amorphous Ge37Pb32Bi31 oxide | ML-r2SCAN+rVV10 (remark: a learned potential made the glass) | density ρ: 7.1 g/cm3
In3SbTe6 (space group Cm, No. 8), (010) slab | ML-RPBE | adsorption energy of atomic hydrogen at the GGA-RPBE level: 0.3 eV
LaMg3Sr (space group P2_1/m, No. 11) | ML-r2SCAN meta-GGA | plasma energy: 2.2 eV
amorphous Si75Y15Ta10 oxide | ML-r2SCAN meta-GGA (remark: a learned potential made the glass) | estimated E_g (with band tails): 4.3 eV
BaMoO3(100) on CaMg2N2(0001) | ML-r2SCAN+rVV10 (remark: this method failed a lab check) | W_sep: 2.1 J m⁻²
Cs6Te2S (space group P-31m, No. 162) | ML-r2SCAN+rVV10 | ΔE_f: -1.2 eV atom⁻¹
Pb2Ge7O16 (space group P-4b2, No. 117), point defect Va_Pb, in the growth that favours it most | ML-r2SCAN with HSE06 band edges (remark: further charges may be stable) | defect formation enthalpy with the Fermi energy at midgap: 1.9 eV
Nb3Ag (space group Pm-3n, No. 223), (110) slab | ML-DFT (PBEsol) | work function: 4.2 eV
BaSe3(100) grown on KBr(100) | ML-r2SCAN+rVV10 with HSE06 band edges | valence band offset E_v(film) − E_v(substrate): 1.4 eV
Ba2VO2F5 (space group P-1) | ML-r2SCAN meta-GGA | CBM effective mass: 23 m₀
crystalline Zr3Hf on Al2O3, interfacial oxygen 4.5 nm⁻² | ML-r2SCAN meta-GGA (remark: a learned potential made the glass; this method failed a lab check) | eWF: 3.6 eV
scheelite-type LaAsO4, (001) slab, from the bulk band edges | ML-HSE06 hybrid DFT | ionization potential (IP): 8.3 eV